This document contains no calculations or measurements, only machine-learned estimates of what each named method would give. Some random noise has been added.

What does surrogate r2SCAN give for the interfacial work of separation of a layer of Co(0001) on a substrate of TiC(110) with F at 11.4 atoms per nm² sandwiched between them (remark: not checked against measurements)? about 1.59 J/m2.
Based on surrogate r2SCAN+rVV10, the film-substrate work of separation (including relaxation, with the impurity remaining on the surface where it is more stable) for the Au(111)/Nb2O5(111) interface after the addition of an amount of B equivalent to 0.57 ML (remark: this method failed a lab check: a work of adhesion's change between two substrates) is estimated at 1.65 J/m2.
In the surrogate r2SCAN+rVV10 description of Cr(110) on LaScO3(100) with C at an areal density of 12.0 nm^-2 where the two meet (remark: this method failed a lab check: a work of adhesion's change between two substrates), the relaxed separation work is 0.9 J/m2.
The surrogate r2SCAN data give the relaxed separation energy per unit area for Ni(111) deposited over 1.3e15 atoms/cm² of Cl on N-terminated Ta2N(-12-11) (remark: not checked against measurements) as 1.11 J/m2.
As for the RuAl(110)-on-LaScO3(001) interface carrying B at a dose of 6.4e14 cm^-2 (remark: not checked against measurements), the relaxed interfacial work of separation with surrogate r2SCAN comes out at about 2.1 J/m2.
Note on the Sn(100)/MoO2(010) junction incorporating a sheet density of 1.2e15 Cl atoms per cm² (remark: not checked against measurements): work of separation (relaxed, with the impurity staying on whichever surface gives the lower energy) with surrogate r2SCAN is 0.3 J/m2.
The relaxed work of separation (cost per unit area of detaching the film, with the impurity on the more favourable face) that surrogate r2SCAN+rVV10 assigns to Au(111) deposited over 8.1 C atoms per square nanometre on Ti-terminated Ti2SC(0001) (remark: this method has passed no lab check, and failed one on pairs that react) is 1.34 J/m2.
Estimated relaxed separation work for Nb(110) on V2C(111) with 0.58 ML of S where the two meet (remark: this method has passed no lab check, and failed one on pairs that react) (surrogate r2SCAN+rVV10): about 2.2 J/m2.
The value we adopt for the surrogate r2SCAN relaxed work of separation of Cd(0001) deposited over a sheet density of 4.9e14 Ti atoms per cm² on LiNbO3(11-20) (remark: not checked against measurements) is about 0.62 J/m2.
